{"formula": "amorphous Si55Ti20B16Al9 oxide", "xc": "ML-r2SCAN", "remark": "a learned potential made the glass", "static dielectric constant": 5.45}
{"formula": "Si-Zr-O-N glass (cation ratio Si:Zr = 91:9, N/(N+O) = 0.35)", "xc": "ML-r2SCAN", "remark": "a learned potential made the glass", "static dielectric constant": 6.42}
{"formula": "amorphous Zr61Ca19Te13Nb7 oxide", "xc": "ML-r2SCAN", "remark": "a learned potential made the glass", "static dielectric constant": 20.4}
{"formula": "amorphous Ta2O5-HfO2 (molar ratio 60:40)", "xc": "ML-r2SCAN", "remark": "a learned potential made the glass", "static dielectric constant": 18.3}
{"formula": "amorphous Al0.53Y0.47O0.86N0.42", "xc": "ML-r2SCAN", "remark": "a learned potential made the glass", "static dielectric constant": 14.8}
{"formula": "amorphous Sb33Te33Se20Ge14", "xc": "ML-r2SCAN", "remark": "a learned potential made the glass", "static dielectric constant": 36.5}
{"formula": "amorphous Hf53Ti26Si21 oxide", "xc": "ML-r2SCAN", "remark": "a learned potential made the glass", "static dielectric constant": 16.0}
{"formula": "amorphous Si0.58H0.42 (ρ = 2.134 g/cm³)", "xc": "ML-r2SCAN", "remark": "a learned potential made the glass", "static dielectric constant": 12.1}
{"formula": "amorphous HfO2-Lu2O3-La2O3 (molar ratio 78.8:12.7:8.5)", "xc": "ML-r2SCAN", "remark": "a learned potential made the glass", "static dielectric constant": 19.0}
{"formula": "amorphous Sc2O3-SrO (molar ratio 44.9:55.1)", "xc": "ML-r2SCAN", "remark": "a learned potential made the glass", "static dielectric constant": 16.5}
{"formula": "amorphous B2O3-CaO-P2O5 (molar ratio 30.5:47.3:22.1)", "xc": "ML-r2SCAN", "remark": "a learned potential made the glass", "static dielectric constant": 6.76}
{"formula": "amorphous Ta91Al9 oxide", "xc": "ML-r2SCAN", "remark": "a learned potential made the glass", "static dielectric constant": 17.2}
{"formula": "amorphous Ti0.55La0.31Si0.14O1.44N0.27", "xc": "ML-r2SCAN", "remark": "a learned potential made the glass", "static dielectric constant": 23.9}
{"formula": "amorphous Ti0.79Sr0.17Ga0.04O0.3N1.01", "xc": "ML-r2SCAN", "remark": "a learned potential made the glass", "static dielectric constant": 28.1}
{"formula": "amorphous As49S34Ge13Te4", "xc": "ML-r2SCAN", "remark": "a learned potential made the glass", "static dielectric constant": 11.2}
{"formula": "amorphous HfO2-SiO2 (molar ratio 70:30)", "xc": "ML-r2SCAN", "remark": "a learned potential made the glass", "static dielectric constant": 13.0}